Estimates, from a fitted model

ML-estimated direct gap [eV]
MgAs$_{2}$, 1.77
AgAlSe4Zn2, 2.38
In$_{2}$NiSe$_{4}$ (P-3m1), 1.10
Na$_{2}$PdP$_{2}$, 1.35
Pt$_{2}$In$_{2}$Se$_{5}$, 1.16
AgTbO2, 4.28
Ga1.92In0.08O3, 5.04
In$_{2}$Os, 1.05